Sr₂NF (Fd3̄m, No. 227), C replacing N
functional: ML-DFT-HSE06
remark: further charges may be stable
transition level above valence band (0/-1): 1.96 eV

IrAlTe (Pbca, No. 61), Ir vacancy defect
functional: ML-r2SCAN with HSE06 band edges
remark: further charges may be stable
transition level above valence band (0/-1): 0.63 eV

Ag3AuSeS (I213), Ag vacancy
functional: ML-DFT-HSE06
remark: further charges may be stable
transition level above valence band (0/-1): 0.02 eV

AgZnVO4 (P21/c), interstitial O
functional: ML-r2SCAN with HSE06 band edges
remark: further charges may be stable
transition level above valence band (0/-1): 1.73 eV

Ba₂Sn₂S₆ (P2₁/c, No. 14), N replacing S
functional: ML-DFT-HSE06
remark: further charges may be stable
transition level above valence band (0/-1): 1.30 eV

Zn₂InO₂N (Cmc2₁, No. 36), F replacing O
functional: ML-r2SCAN with HSE06 band edges
remark: further charges may be stable
transition level above valence band (0/-1): 2.00 eV

Ca4LaO(BO3)3 (Cm), Zr on La's site
functional: ML-DFT-HSE06
remark: further charges may be stable
transition level above valence band (0/-1): 5.71 eV

Na₂CeCu₂S₄ (C2/m, No. 12), S vacancy defect
functional: ML-DFT-HSE06
remark: further charges may be stable
transition level above valence band (0/-1): 1.21 eV

Ba₄Nb₂O₉ (P6₃/m, No. 176), Mo replacing Nb
functional: ML-r2SCAN with HSE06 band edges
remark: further charges may be stable
transition level above valence band (0/-1): 4.14 eV

VSbO4 (I41/a), V on Sb's site
functional: ML-DD-RSH-CAM
remark: further charges may be stable
transition level above valence band (0/-1): 1.69 eV

CuAl2PS2 (I-4m2), P vacancy
functional: ML-r2SCAN with HSE06 band edges
remark: further charges may be stable
transition level above valence band (0/-1): 1.29 eV

Hf3Ti4GeO16 (F-43m), O vacancy
functional: ML-DFT-HSE06
remark: further charges may be stable
transition level above valence band (0/-1): 4.09 eV